Estimates from a network trained on simulations for known or invented materials.

| Crystal | Symmetry | System | Functional | Remark | Result |
|---|---|---|---|---|---|
| Gd$_3$Si$_2$O$_8$Cl | C2/c, No. 15 | Cl interstitial migration, ion charge: -1, path: the easiest | ML-HSE06 on a learned potential's paths | - | migration barrier 0.19 eV |
| interface between Ti$_3$AlC$_2$ and Ga$_2$AsSb(001) | - | - | ML-DFT-r2SCAN | - | interface energy -0.70 J/m² |
| ordered Hg$_{0.5}$Cd$_{0.5}$O | R$\bar{3}$m, No. 166 | point defect $\mathrm{Li_{Cd}}$ | ML-r2SCAN with HSE06 band edges | further charges may be stable | transition level above valence band (0/-1) 0.31 eV |
| Cr2Pd2Pt | Immm | - | ML-DFT-HSE06 | - | estimated band gap 0.00 eV |
| Ti$_2$InLiO$_6$ | C2/c, No. 15 | temp. 300 K | ML-DFT-r2SCAN | - | isotopically pure lattice thermal conductivity 5.2 W/(m K) |
| Se-S-As glass (22 at.% S and 5 at.% As, balance Se) | - | - | ML-r2SCAN+D3 | a learned potential made the glass | estimated gap without tail states 1.76 eV |
| VNb$_2$Sb | Ama2, No. 40 | - | ML-DFT-r2SCAN | - | estimated band gap 0.00 eV |
| CuTi$_2$Sb$_2$O$_8$ | P$\bar{1}$, No. 2 | - | ML-r2SCAN+U | - | mean electron mass 9.7 m_e |